Estimates, from a fitted model

For each compound: ML-estimated modulus of rigidity [GPa]; ML-estimated formation energy [eV/atom]; ML-estimated Vickers hardness [HV]
Ta2PdC | 90 -0.54 756
Ta4FeO3 | 100 -1.50 1337
BiReCr2O8 | 90 -1.87 908
SiZn2Se4 | 25 -0.76 317
Mg3Al2Ge3As6O21 | 36 -2.09 583
Eu0.98La0.02 | 8 -0.07 19.5
GaRh2 | 69 -0.48 433
Fe0.6Mn2.4N (space group #62) | 90 -0.30 898
BaLa3I11 | 11 -1.78 91
KTi2In | 20 -0.09 201
CoPd7 (space group #225) | 58 -0.03 136
Ti0.942Tm0.058O1.971 (space group #137) | 73 -3.31 855
Xe0.98Te0.02 | 1.7 -0.56 31.6
Mo2AlC | 110 -0.23 574
VYb (space group #221) | 25 0.09 142
Hf7Sn3C4 | 90 -0.89 460
CrN2O6 | 12 -0.73 200
Pr0.8La0.2 | 15 -0.06 54
CaNi1.683Cu0.187As2 | 39 -0.67 380
Ti3Ge0.25Sn0.75C2 | 120 -0.86 346
LaRh5 | 71 -0.26 318
PrP2 (praseodymium diphosphide) | 44 -1.21 614
ordered Ge0.25Si0.75S | 18 -0.58 229
Co4Sb10.2Sn1.8 | 59 -0.15 526
NbSi | 110 -0.64 1345
Rb3GeCl7 (space group #127) | 6.4 -1.72 87
Ba0.42Ni4Sb9.3Sn2.7 | 42 -0.26 460
K2AlSnBr9 | 5.0 -1.39 68
Cd4N | 24 0.21 173
CuCsF3 | 16 -2.37 213
NbTiPd | 53 -0.36 407
MgSb | 23 -0.37 193